Estimated by a model fitted to DFT

When Fe migration by the interstitial mechanism in AlN (P63mc) (wurtzite, charge +3) is calculated with ML-predicted DFT-r2SCAN, the migration barrier is 2.09 eV.

We ran ML-predicted DFT-r2SCAN on diffusion of interstitial phosphorus in ordered crystalline IGZO (+3 charge state) and found that its migration barrier is 1.68 eV.

We ran ML-DFT-r2SCAN on migration of the F_S–V_S pair in zinc-blende ZnS (-1 charge state) and found that its migration barrier is 2.55 eV.

When Co migration by the interstitial mechanism in SiC (P63mc) (4H, charge 0) is calculated with ML-estimated DFT-r2SCAN, the migration barrier is 1.53 eV.